Surrogate-model predictions

Pm-3m LaB6(111) on Fm-3m Pd(110)
functional: ML-estimated r2SCAN+rVV10
work per unit area to separate the interface into two free surfaces: 2.87 J/m^2

cubic FeRh(110) grown on β-Mo2N(101)
functional: ML-estimated r2SCAN+rVV10
work per unit area to separate the interface into two free surfaces: 4.37 J/m^2

In(101) on PbWO4(001) (scheelite structure)
functional: ML-estimated r2SCAN+rVV10
remark: this method failed a lab check: a work of adhesion's change between two substrates
reversible work per unit area to separate the interface into two free surfaces: 0.46 J/m^2

I4/mcm Ir3Si(001) on P21/c TaON(100)
functional: ML-estimated r2SCAN+rVV10
remark: this method failed a lab check: work of separation
work per unit area to separate the interface into two free surfaces: 2.11 J/m^2